Estimated by a model fitted to DFT

Within estimated HSE06, Lu on Hf's site next to Sr on Zr's site in HfZrO4 [Pc] (an ordered alloy) is found to have a pairing energy ((Lu_Hf–Sr_Zr)^{+1} from Lu_Hf^{0} + Sr_Zr^{+1}, isolated defects minus complex) of 0.49 eV.
Within ML-estimated HSE06, the complex formed by Mn at the Si position and P at the Si position in zinc-blende Si0.5Ge0.5 (an ordered alloy) is found to have a pairing energy ((Mn_Si–P_Si)^{0} from Mn_Si^{-1} + P_Si^{+1}, isolated defects minus complex) of 0.42 eV.
Within ML-predicted HSE06, the complex formed by As at the S position and Lu at the Mo position in molybdenite (MoS2) [P6_3/mmc, No. 194] is found to have a pairing energy ((As_S–Lu_Mo)^{-1} from As_S^{0} + Lu_Mo^{-1}, isolated defects minus complex) of -0.07 eV.
Sb on Zn's site next to Zr on Zn's site in InGaZnO4 [P2/m] (an ordered alloy) was studied in ML-predicted HSE06, where its pairing energy (neutral pair from neutral constituents, isolated defects minus complex) equals -0.19 eV.
The complex formed by the F interstitial and the Li interstitial in alpha-quartz SiO2 [P3_221, No. 154] was studied in estimated HSE06, where its pairing energy (neutral pair from neutral constituents, isolated defects minus complex) equals 6.88 eV.
Within surrogate HSE06, the complex formed by P at the Te position and the Co interstitial in zinc-blende CdTe [F-43m, No. 216] is found to have a pairing energy (neutral pair from neutral constituents, isolated defects minus complex) of 2.09 eV.
Cl on C's site next to interstitial vanadium (V, which isn't a vacancy) in 4H-SiC [P63mc] was studied in estimated HSE06, where its pairing energy ((Cl_C–vanadium_i)^{-1} from Cl_C^{-1} + vanadium_i^{0}, isolated defects minus complex) equals 1.68 eV.
The complex formed by Ge at the Ga position and the F interstitial in cubic GaAs was studied in ML-estimated HSE06, where its pairing energy (neutral pair from neutral constituents, isolated defects minus complex) equals 1.63 eV.
Within ML-estimated HSE06, the complex formed by Cl at the O position and the F interstitial in C-type Sc2O3 is found to have a pairing energy (Fermi energy at mid-gap, isolated defects minus complex) of 0.8 eV.
The complex formed by O at the N position and the vanadium interstitial in wurtzite AlN was studied in ML-predicted HSE06, where its pairing energy ((O_N–vanadium_i)^{+1} from O_N^{+1} + vanadium_i^{0}, isolated defects minus complex) equals 0.5 eV.
Within ML-HSE06, interstitial Cr next to interstitial Fe in diamond cubic Si [Fd-3m] is found to have a pairing energy (Fermi energy at mid-gap, isolated defects minus complex) of 0.28 eV.
The complex formed by C at the O position and Se at the O position in alpha-Al2O3 was studied in ML-predicted HSE06, where its pairing energy ((C_O–Se_O)^{+2} from C_O^{+2} + Se_O^{0}, isolated defects minus complex) equals 1.85 eV.
Within ML-HSE06, the complex formed by C at the O position and the O vacancy in wurtzite ZnO is found to have a pairing energy (Fermi energy at mid-gap, isolated defects minus complex) of 0.38 eV.
Ca on Ti's site next to interstitial N in tetragonal SrTiO3 [I4/mcm] was studied in ML-HSE06, where its pairing energy (Fermi level at the host's own trapped hole's level, isolated defects minus complex) equals 0.52 eV.
The complex formed by Ta at the Ga position and the Li interstitial in monoclinic Ga2O3 was studied in ML-HSE06, where its pairing energy ((Ta_Ga–Li_i)^{+2} from Ta_Ga^{+1} + Li_i^{+1}, isolated defects minus complex) equals -0.35 eV.
The complex formed by B at the Zr position and W at the Zr position in monoclinic ZrO2 was studied in surrogate HSE06, where its pairing energy ((B_Zr–W_Zr)^{+1} from B_Zr^{-1} + W_Zr^{+2}, isolated defects minus complex) equals 1 eV.
Within estimated HSE06, the complex formed by B at the Mg position and Zr at the Mg position in magnesium oxide (MgO) [Fm-3m, No. 225] is found to have a pairing energy ((B_Mg–Zr_Mg)^{-2} from B_Mg^{-2} + Zr_Mg^{0}, isolated defects minus complex) of 1.92 eV.
Within estimated HSE06, the complex formed by Ca at the Hf position and Mn at the Hf position in monoclinic HfO2 [P2_1/c, No. 14] is found to have a pairing energy ((Ca_Hf–Mn_Hf)^{-2} from Ca_Hf^{-2} + Mn_Hf^{0}, isolated defects minus complex) of 0.31 eV.
The complex formed by Al at the Si position and Ti at the Si position in sinoite (Si2N2O) was studied in ML-predicted HSE06, where its pairing energy (neutral pair from neutral constituents, isolated defects minus complex) equals 0.22 eV.
Within surrogate HSE06, Sn on Ca's site next to interstitial Ni in CaF2 [Fm-3m] is found to have a pairing energy ((Sn_Ca–Ni_i)^{-1} from Sn_Ca^{-1} + Ni_i^{0}, isolated defects minus complex) of 1.03 eV.
Within ML-predicted HSE06, Sc on Si's site next to interstitial Cr in β-Si3N4 [P63/m] is found to have a pairing energy (neutral pair from neutral constituents, isolated defects minus complex) of 4.12 eV.
Within ML-predicted HSE06, the complex formed by Sc at the Ti position and the O vacancy in anatase (TiO2) is found to have a pairing energy ((Sc_Ti–V_O)^{+1} from Sc_Ti^{-1} + V_O^{+2}, isolated defects minus complex) of 0.1 eV.
Within ML-estimated HSE06, Si on B's site next to W on B's site in h-BN [P63/mmc] is found to have a pairing energy ((Si_B–W_B)^{-1} from Si_B^{-1} + W_B^{0}, isolated defects minus complex) of 1.31 eV.
The complex formed by Fe at the Ge position and Sn at the Ge position in tetragonal GeO2 was studied in ML-estimated HSE06, where its pairing energy ((Fe_Ge–Sn_Ge)^{+1} from Fe_Ge^{+1} + Sn_Ge^{0}, isolated defects minus complex) equals 0.12 eV.
Ba on In's site next to interstitial Co in zinc-blende InP [F-43m] was studied in estimated HSE06, where its pairing energy (Fermi energy at mid-gap, isolated defects minus complex) equals 0.53 eV.
Within estimated HSE06, Zn on Ge's site next to interstitial O in diamond-cubic Ge [Fd-3m] is found to have a pairing energy ((Zn_Ge–O_i)^{-2} from Zn_Ge^{-2} + O_i^{0}, isolated defects minus complex) of 0.03 eV.
Within surrogate HSE06, the complex formed by La at the Be position and the H interstitial in wurtzite BeO [P6_3mc, No. 186] is found to have a pairing energy (Fermi energy at the conduction band edge, isolated defects minus complex) of 0.42 eV.
Within ML-predicted HSE06, the complex formed by Re at the La position and the La vacancy in A-La2O3 is found to have a pairing energy ((Re_La–V_La)^{-2} from Re_La^{+1} + V_La^{-3}, isolated defects minus complex) of 0.69 eV.
The complex formed by C at the O position and the Na interstitial in bixbyite In2O3 was studied in ML-HSE06, where its pairing energy (Fermi energy at mid-gap, isolated defects minus complex) equals -1.35 eV.
Within ML-predicted HSE06, Be on Si's site next to a vacancy of Hf in HfSiO4 [I41/amd] is found to have a pairing energy (neutral pair from neutral constituents, isolated defects minus complex) of 1.81 eV.
Within ML-estimated HSE06, B on Ga's site next to O on P's site in zinc-blende GaP [F-43m] is found to have a pairing energy ((B_Ga–O_P)^{-1} from B_Ga^{0} + O_P^{-1}, isolated defects minus complex) of 0.49 eV.
As on S's site next to a vacancy of W in 2H-WS2 [P63/mmc] was studied in estimated HSE06, where its pairing energy ((As_S–V_W)^{-2} from As_S^{-1} + V_W^{-1}, isolated defects minus complex) equals 0.59 eV.